Estimates, from a fitted model

For each compound: ML-estimated band gap [eV]; ML-estimated maximum zone-centre phonon frequency [cm^-1]
Hf0.85Se2Sn0.15, 1.0 239
In₀.₉₅Fe₀.₀₅AgW₂O₈, 2.9 925
SmCd3P3, 0.9 293
AlCa₂GaIn₄S₁₁, 2.8 456
CaAgP₀.₉As₀.₁, 0.79 279
Sr₂.₉₂Co₀.₀₈N₀.₉₂O₀.₀₆Sb, 1.1 332
Sr₂.₄Ca₀.₆Ga₄O₉, 4.6 793
MgSbO (P21/c), 1.2 515